Formula	Method	Remark	Effective work function [eV]
film of crystalline Cu3W on a-HfO2	ML-r2SCAN	a learned potential made the glass; this method failed a lab check	4.1
Mg3Al on amorphous Al2O3	ML-r2SCAN	a learned potential made the glass; this method failed a lab check	3.4
largely disordered HfPb on amorphous HfSiO4	ML-r2SCAN	a learned potential made the glass; this method failed a lab check	4.0
film of crystalline Nb3VN4 on a-Al2O3	ML-r2SCAN	a learned potential made the glass; this method failed a lab check	3.5
crystalline ZrN on amorphous SiO2	ML-r2SCAN	a learned potential made the glass; this method failed a lab check	3.1
largely disordered PtSc on amorphous ZrO2	ML-r2SCAN	a learned potential made the glass; this method failed a lab check	3.6
film of crystalline TiN on a-HfO2	ML-r2SCAN	a learned potential made the glass; this method failed a lab check	3.7
film of crystalline Zr3Ni on a-ZrO2	ML-r2SCAN	a learned potential made the glass; this method failed a lab check	3.6
film of Hf3Pb on a-SiO2	ML-r2SCAN	a learned potential made the glass; this method failed a lab check	4.0
film of Mo3Al on a-HfO2	ML-r2SCAN	a learned potential made the glass; this method failed a lab check	3.8
film of crystalline Zn3Ru on a-HfO2, with 4.5 O/nm² at the interface	ML-r2SCAN	a learned potential made the glass; this method failed a lab check	4.9
film of V3Hf on a-Al2O3	ML-r2SCAN	a learned potential made the glass; this method failed a lab check	3.7
film of Lu3Y on a-HfSiO4	ML-r2SCAN	a learned potential made the glass; this method failed a lab check	3.7
film of crystalline Zr3VN4 on a-ZrO2	ML-r2SCAN	a learned potential made the glass; this method failed a lab check	3.5
film of Ag3Sn on a-ZrO2, with 2 O/nm² at the interface	ML-r2SCAN	a learned potential made the glass; this method failed a lab check	4.7
film of crystalline Be3Zr on a-SiO2	ML-r2SCAN	a learned potential made the glass; this method failed a lab check	3.7
film of Mn3In on a-HfO2	ML-r2SCAN	a learned potential made the glass; this method failed a lab check	4.1
film of crystalline IrAlN2 on a-HfO2	ML-r2SCAN	a learned potential made the glass; this method failed a lab check	4.3
film of largely disordered Al3Y on a-HfSiO4	ML-r2SCAN	a learned potential made the glass; this method failed a lab check	3.7
film of largely disordered Ti3Sc on a-HfO2	ML-r2SCAN	a learned potential made the glass; this method failed a lab check	3.5
Tc3Ca on amorphous HfO2	ML-r2SCAN	a learned potential made the glass; this method failed a lab check	3.3
largely disordered YTa on amorphous ZrO2 with 7 O/nm² between them	ML-r2SCAN	a learned potential made the glass; this method failed a lab check	3.5
film of crystalline Ba3AlN4 on a-HfO2, with 2 O/nm² at the interface	ML-r2SCAN	a learned potential made the glass; this method failed a lab check	3.6
Nb3Ag on amorphous HfSiO4	ML-r2SCAN	a learned potential made the glass; this method failed a lab check	4.0
crystalline C3ZrN4 on amorphous HfO2 with 4.5 O/nm² between them	ML-r2SCAN	a learned potential made the glass; this method failed a lab check	4.5
film of YZn on a-SiO2	ML-r2SCAN	a learned potential made the glass; this method failed a lab check	3.3
Bi3In on amorphous Al2O3 with 4.5 O/nm² between them	ML-r2SCAN	a learned potential made the glass; this method failed a lab check	4.9
film of Cu3Be on a-ZrO2	ML-r2SCAN	a learned potential made the glass; this method failed a lab check	4.0
film of Mo3Cu on a-ZrO2	ML-r2SCAN	a learned potential made the glass; this method failed a lab check	4.0
largely disordered ScSr on amorphous ZrO2 with 7 O/nm² between them	ML-r2SCAN	a learned potential made the glass; this method failed a lab check	3.5
largely disordered MoSr on amorphous HfO2 with 4.5 O/nm² between them	ML-r2SCAN	a learned potential made the glass; this method failed a lab check	3.3
film of TcBe on a-Al2O3, with 2 O/nm² at the interface	ML-r2SCAN	a learned potential made the glass; this method failed a lab check	4.3